Machine-learning estimates, not calculations

[ML-r²SCAN+rVV10] Pm-3n W(111) on P63/mmc Ta2GaC(0001): work of separation = 5.6 J/m²
[ML-r²SCAN+rVV10] Pnma ZrGe(001) on P6/mmm TaB2(0001): work of separation = 3.8 J/m²
[ML-r²SCAN+rVV10] CdBr2(0001) [4H polytype]/SrGd2O4(001) interface: work of separation = 0.3 J/m²
[ML-r²SCAN+rVV10] FeRh(111)/tetragonal HfO2(100) interface (remark: this method failed a lab check: work of separation): work of separation = 2.1 J/m²
[ML-r²SCAN+rVV10] HfTe2(0001)/Bi2O2Te(101) interface (remark: this method failed a lab check: work of separation): work of separation = 0.3 J/m²
[ML-r²SCAN+rVV10] Bi2O2S(021)/KLaTe2(0001) interface: work of separation = 0.4 J/m²
[ML-r²SCAN+rVV10] LiBr(110)/NdPO4(001) interface: work of separation = 0.6 J/m²
[ML-r²SCAN+rVV10] Fm-3m VH2(110) on R-3c AlF3(01-12) (remark: this method failed a lab check: work of separation): work of separation = 0.9 J/m²
[ML-r²SCAN+rVV10] Al3Sc(111) on MgF2(101) (rutile structure) (remark: this method failed a lab check: a work of adhesion's change between two substrates): work of separation = 0.8 J/m²
[ML-r²SCAN+rVV10] Pa-3 PdAs2(100) on Pnnm PtGe2(110): work of separation = 1.4 J/m²
[ML-r²SCAN+rVV10] ZrS(001)/AlSb(110) interface (remark: this method failed a lab check: work of separation): work of separation = 0.4 J/m²
[ML-r²SCAN+rVV10] Ce(001) bonded to Nb2O5(100) (remark: this method failed a lab check: a work of adhesion's change between two substrates): work of separation = 2.5 J/m²
[ML-r²SCAN+rVV10] ZrSiSe(001)/ErAs(100) interface: work of separation = 0.6 J/m²
[ML-r²SCAN+rVV10] Nb(110)/LaCuOS(102) interface (remark: this method failed a lab check: work of separation): work of separation = 1.8 J/m²
[ML-r²SCAN+rVV10] Nb3B2(100)/ZnTe(110) interface (remark: this method failed a lab check: work of separation): work of separation = 1.8 J/m²
[ML-r²SCAN+rVV10] Pm-3m ScRh3(111) on Fd-3m Ge(111) (remark: this method failed a lab check: work of separation): work of separation = 2.8 J/m²
[ML-r²SCAN+rVV10] Co2MnAl(100)/Ca4Sb2O(001) interface (remark: this method failed a lab check: work of separation): work of separation = 1.5 J/m²
[ML-r²SCAN+rVV10] Na3As(0001)/hexagonal CdS(0001)A interface: work of separation = 0.9 J/m²
[ML-r²SCAN+rVV10] FeSn(20-21)/MoP(10-11) interface: work of separation = 2.7 J/m²
[ML-r²SCAN+rVV10] RhSi(110)/NaScO2(10-14) interface (remark: this method failed a lab check: work of separation): work of separation = 1.1 J/m²
[ML-r²SCAN+rVV10] Pt3Sn(111) bonded to RuO2(110) (remark: this method has passed no lab check, and failed one on pairs that react): work of separation = 1.6 J/m²
[ML-r²SCAN+rVV10] MgO2H2(0001)/Sr3V2O8(0001) interface: work of separation = 1 J/m²
[ML-r²SCAN+rVV10] RuAl(111)/PdHg(110) interface: work of separation = 2.9 J/m²
[ML-r²SCAN+rVV10] LaRu2(110)/Mo(110) interface: work of separation = 4.5 J/m²
[ML-r²SCAN+rVV10] Pd3S(001)/NbB2(0001) interface: work of separation = 4.2 J/m²
[ML-r²SCAN+rVV10] LaCd(100)/CuAu(110) interface: work of separation = 2.7 J/m²
[ML-r²SCAN+rVV10] CoGe2(110)/GaSb(110) interface (remark: this method failed a lab check: work of separation): work of separation = 1.4 J/m²
[ML-r²SCAN+rVV10] Fm-3m Pt(100) on Pnma Ru2Si(100): work of separation = 4.5 J/m²
[ML-r²SCAN+rVV10] Pd(001) on NiGe(011) (MnP structure) (remark: this method has passed no lab check, and failed one on pairs that react): work of separation = 3.5 J/m²
[ML-r²SCAN+rVV10] Pm-3m ScRh3(110) on R-3m NaInSe2(01-12) (remark: this method failed a lab check: work of separation): work of separation = 2 J/m²
[ML-r²SCAN+rVV10] ZrSiO4(100)/K2O(111) interface: work of separation = 0.4 J/m²
[ML-r²SCAN+rVV10] Pt(111)/Ba3SnO(100) interface: work of separation = 2.7 J/m²